In place of calculations or measurements, all entries below give a machine-learned model's estimate of what the named method would yield. Some random noise has been added.

Our estimated HSE06 estimate of the neutral-pair binding energy (positive when the pair is more stable than its separate neutral parts) for Cu at an interstitial site next to an extra Pt atom between lattice sites in rutile GeO2 is 0.6 eV.
The pair binding energy (neutral charge states, negative if unbound) for a vacancy on the Si sublattice directly beside one Ti atom in place of a host Si atom in Si3N4, according to estimated HSE06, is 1.0 eV.
According to estimated HSE06, the neutral complex binding energy for Pd at a site normally held by La and one Mo atom in an interstitial position on neighbouring sites in La2O3 equals 3.4 eV.
Using estimated HSE06, we find that the pairwise binding energy for the 1NN complex of F at an interstitial site with a single Hf interstitial in hexagonal La2O3 (remark: all defects neutral) is 4.1 eV.
Applied to a single Ti interstitial with interstitial W as its nearest neighbour in cuprite Cu2O, estimated HSE06 gives the binding energy (energy released when two neutral defects form a neutral pair) as 1.43 eV.
For Zn substituting for Ga in the first coordination shell of substitutional Al on the Ga site in wurtzite GaN (remark: all defects neutral), the estimated HSE06 defect-pair binding energy is 0.78 eV.
What does estimated HSE06 give for the defect-defect binding energy of a complex of the Ni interstitial and an interstitial Au atom at nearest-neighbour separation in zircon, ZrSiO4 (remark: all defects neutral)? 2.9 eV.
The estimated HSE06 functional places the pairwise binding energy for one Cd atom in place of a host In atom immediately neighbouring the S interstitial in InGaAs2 (remark: all defects neutral) at 0.80 eV.
The estimated HSE06 prediction for the binding energy (separated minus paired, all defects neutral) of C at a site normally held by As paired with the Zr interstitial at nearest-neighbour distance in AlAs (F-43m) is about 2.1 eV.
Going by estimated HSE06, the binding energy (energy released when two neutral defects form a neutral pair) for the P-on-O substitution as a nearest neighbour of Te occupying one O site in Y2O3 should be 1.37 eV.
What does estimated HSE06 give for the neutral-pair binding energy (positive when the pair is more stable than its separate neutral parts) of the first-neighbour pair formed by interstitial B and the H_O substitutional defect in ZrO2 (P21/c)? about 1.3 eV.
Using estimated HSE06, we find that the binding energy (energy released when two neutral defects form a neutral pair) for an extra Sc atom on the monolayer as a nearest neighbour of a single Ru adatom in monolayer MoTe2 is 0.38 eV.
Q: What is the estimated HSE06 defect-pair binding energy (all species neutral, positive for attraction) for a complex of an extra H atom between lattice sites and one Se atom in place of a host N atom at nearest-neighbour separation in wurtzite GaN? A: 0.7 eV.
